Crystal	Method	Remark	Electron barrier from the first layer into the second [eV]
In0.75Al0.25As/Al0.9375Ga0.0625As0.4375Sb0.5625 on GaSb(001)	ML-HSE06 with spin–orbit coupling	this method failed a lab check	0.8